Rough figures, taken from calculations and perturbed at random.

The approximate HSE data give the metastable ε(+1/0) − Ev for N on O's site next to N on O's site in HfZrO4 (Pc, an ordered alloy) as 2.81 eV.
Density functional theory with approximate HSE puts the metastable ε(+3/+2) − Ev for a complex of a C atom occupying an O lattice site and a N atom occupying an O lattice site in ordered Hf0.5Zr0.5O2 (Pc, atomically ordered alloy) (remark: a level of C_O–N_O may be missing) at 3.36 eV.
This section concerns a N atom occupying an O lattice site in monoclinic ZrO2, whose metastable ε(0/−1) − Ev in approximate r²SCAN is about 0.8 eV.
For the metastable ε(+5/+4) − Ev of a complex of a C atom occupying an O lattice site and a W atom occupying an In lattice site in bixbyite In2O3 (Ia-3) (remark: C_O–W_In(+5) has rearranged away from the named sites; the host may rearrange around C_O–W_In(+5); C_O–W_In(+5) may not be converged; a level of C_O–W_In may be missing), approximate r²SCAN yields about 0.6 eV.
Evaluating the metastable ε(+1/0) − Ev for a complex of a Zr atom occupying a La lattice site and a H interstitial in A-La2O3 with approximate HSE gives about 2.6 eV.
We consider F on O's site next to a vacancy of Hf in monoclinic HfO2 (P21/c), for which the approximate HSE metastable ε(−2/−3) − Ev is 1.63 eV.
For the metastable ε(+5/+4) − Ev of Cl on O's site next to interstitial O in alpha-Al2O3 (R-3c) (remark: Cl_O–O_i(+5) can rearrange into a lower defect; Cl_O–O_i(+5) has rearranged away from the named sites; Cl_O–O_i(+5) may not be converged), approximate HSE yields 0.73 eV.
Estimated metastable ε(−1/−2) − Ev for a complex of antisite As on the Ga sublattice and antisite Ga on the As sublattice in GaAs (approximate HSE): about 0.42 eV.
Entry for Si on Ga's site next to a vacancy of Zn in InGaZnO4 (P2/m, an ordered alloy): approximate HSE metastable ε(+1/0) − Ev = about 0.33 eV.
What does approximate HSE give for the metastable ε(+3/+2) − Ev of a complex of a N atom occupying an O lattice site and a N atom occupying an O lattice site in zircon-type ZrSiO4 (remark: the host may rearrange around N_O–N_O(+3))? about 2.18 eV.
In approximate HSE, the metastable ε(−3/−4) − Ev associated with a complex of a B atom occupying a Be lattice site and a H interstitial in bromellite (BeO) (remark: B_Be–H_i(-4) may not be converged) is about 8.1 eV.
As for a complex of a B atom occupying an Al lattice site and a C atom occupying a N lattice site in AlN (remark: B_Al–C_N(+5) has rearranged away from the named sites; B_Al–C_N(+5) may not be converged), the metastable ε(+5/+4) − Ev with approximate r²SCAN comes out at about -0.25 eV.
Approximate PBE0 metastable ε(−2/−3) − Ev for the Hf vacancy in ferroelectric orthorhombic HfO2 (remark: v_Hf can rearrange into a lower defect): 2.6 eV.
Entry for a complex of a C atom occupying an As lattice site and the As vacancy in GaAs: approximate r²SCAN metastable ε(−1/−2) − Ev = about 1.1 eV.
For reference, the approximate HSE metastable ε(+2/+1) − Ev for a complex of a C atom occupying an O lattice site and a Mg atom occupying a Hf lattice site in ordered Hf0.5Zr0.5O2 (Pc, atomically ordered alloy) is 4.15 eV.
